Estimated by a model fitted to DFT

baddeleyite-type HfO2, Ta_Hf-Sc_Hf pair by surrogate HSE06 → binding energy (positive if they attract) (Sc_Hf(-1) + Ta_Hf(-1) → Sc_Hf–Ta_Hf(-2)) -0.15 eV